Estimates for ideal, clean interfaces

Fm-3m Au(111) on a Pm-3m SrHg(111) substrate was studied in surrogate r²SCAN+rVV10, where its ideal work of separation equals 2 J/m2.
Within surrogate r²SCAN+rVV10, Pm-3m SmRh(100) on an I-4 ZnIn2Te4(100) substrate (remark: this method failed a lab check: work of separation) is found to have an ideal work of separation of 1.9 J/m2.